These calculated values have been blurred a little, so none is exact

compound  symmetry  case  functional  remark  result
2H-MoS2  -  O_S–V_Mo center  approximate HSE06  -  (-1/-2) defect level above the top of the valence band 0.79 eV
rock-salt MgO  -  B_Mg–Ga_Mg center  approximate HSE06  -  (+2/0) defect level above the top of the valence band 5.18 eV
HfZrO4  Pc  V_Hf–V_O center, an ordered alloy  approximate HSE06  the host may rearrange around v_Hf–v_O(+2); a lower state of v_Hf–v_O(+2) may be missing; the host may rearrange around v_Hf–v_O(+1)  (+2/+1) defect level above the top of the valence band 1.08 eV
bixbyite In2O3  Ia-3  point defect N_O  approximate HSE06  -  (+3/+2) defect level above the top of the valence band 1.07 eV
Si2N2O  Cmc2_1  point defect B_Si  approximate HSE06  -  (+1/0) defect level above the top of the valence band 0.74 eV
anatase TiO2  I41/amd  F on O's site next to N on O's site  approximate HSE06  F_O–N_O(+6) has rearranged away from the named sites; F_O–N_O(+6) may not be converged  (+6/0) defect level above the top of the valence band 1.25 eV
β-Si3N4  -  P_Si–Ti_Si center  approximate HSE06  some electrons of P_Si–Ti_Si(-3) may be the host's own  (-2/-3) defect level above the top of the valence band 5.65 eV
quartz (SiO2)  P3_221  Mg_Si–N_O center  approximate HSE06  Mg_Si–N_O can rearrange into a lower defect  (+2/+1) defect level above the top of the valence band 1.91 eV
monoclinic HfO2  -  C_O–Nb_Hf center  approximate HSE06  -  (+2/-1) defect level above the top of the valence band 2.64 eV
diamond cubic Si  -  S_Si–F_i center  approximate HSE06  -  (+1/0) defect level above the top of the valence band 1.22 eV
beta-Ga2O3  C2/m  Cl on O's site next to Ge on Ga's site  approximate HSE06  -  (+2/0) defect level above the top of the valence band 3.91 eV
wurtzite BeO  -  V_O–H_i center  approximate HSE06  -  (-1/-3) defect level above the top of the valence band 8.71 eV
zinc-blende ZnS  F-43m  vacancy of S next to interstitial H  approximate HSE06  -  (+3/+1) defect level above the top of the valence band 0.57 eV
zircon-type ZrSiO4  -  point defect V_Zr  approximate HSE06  the host may rearrange around v_Zr(+1); a lower state of v_Zr(+1) may be missing; the host may rearrange around v_Zr(0)  (+1/0) defect level above the top of the valence band 1.33 eV
baddeleyite (ZrO2)  -  N_O–Nb_Zr center  approximate HSE06  -  (0/-1) defect level above the top of the valence band 4.38 eV
alpha-quartz GeO2  P3_121  N_O–Y_Ge center  approximate HSE06  N_O–Y_Ge can rearrange into a lower defect; the host may rearrange around N_O–Y_Ge(+1)  (+1/0) defect level above the top of the valence band 3.26 eV
zinc-blende InP  -  Zn_In–Zn_In center  approximate HSE06  the host may rearrange around Zn_In–Zn_In(0)  (0/-2) defect level above the top of the valence band 0.77 eV
alpha-Al2O3  R-3c  Ga on Al's site next to Zn on Al's site  approximate HSE06  some electrons of Ga_Al–Zn_Al(-3) may be the host's own  (-1/-3) defect level above the top of the valence band 7.64 eV
hexagonal La2O3  P-3m1  Ge_La–Zr_La center  approximate HSE06  Ge_La–Zr_La(0) has rearranged away from the named sites; the host may rearrange around Ge_La–Zr_La(0)  (+2/0) defect level above the top of the valence band 2.83 eV
cubic BN  -  C_N–V_B center  approximate HSE06  C_N–v_B(-3) may not be converged; C_N–v_B can rearrange into a lower defect  (-2/-3) defect level above the top of the valence band 4.13 eV
4H-SiC  -  B_C–B_Si center  approximate HSE06  -  (0/-1) defect level above the top of the valence band 1.66 eV
wurtzite ZnO  P63mc  Na on Zn's site next to Na on Zn's site  approximate HSE06  -  (-1/-2) defect level above the top of the valence band 0.67 eV
rhombohedral LaAlO3  -  N_O–H_i center  approximate HSE06  -  (+5/+4) defect level above the top of the valence band 0.38 eV
B3 AlAs  -  V_As–H_i center  approximate HSE06  -  (0/-1) defect level above the top of the valence band 1.73 eV
cubic Sc2O3  Ia-3  Si_Sc–H_i center  approximate HSE06  -  (0/-2) defect level above the top of the valence band 5.71 eV
wurtzite GaN  -  As_N–Ca_Ga center  approximate HSE06  As_N–Ca_Ga(+4) can rearrange into a lower defect; As_N–Ca_Ga(+4) may not be converged; As_N–Ca_Ga can rearrange into a lower defect; the host may rearrange around As_N–Ca_Ga(+4)  (+4/+3) defect level above the top of the valence band 0.35 eV
cubic CaF2  -  Na_Ca–O_F center  approximate HSE06  the host may rearrange around Na_Ca–O_F(+1)  (+2/+1) defect level above the top of the valence band 0.7 eV
ZB GaAs  -  V_Ga–H_i center  approximate HSE06  v_Ga–H_i can rearrange into a lower defect  (0/-1) defect level above the top of the valence band -0.28 eV
sphalerite-type CdTe  -  V_Te–H_i center  approximate HSE06  -  (+3/+1) defect level above the top of the valence band 0.21 eV
zinc-blende ZnSe  -  V_Se–H_i center  approximate HSE06  at or just beyond a band edge in HSE06  (+3/+1) defect level above the top of the valence band -0.61 eV
wurtzite AlN  P6_3mc  Hf_Al–V_N center  approximate HSE06  -  (+2/+1) defect level above the top of the valence band 2.89 eV
diamond (C)  -  S_C–H_i center  approximate HSE06  -  (0/-1) defect level above the top of the valence band 5.34 eV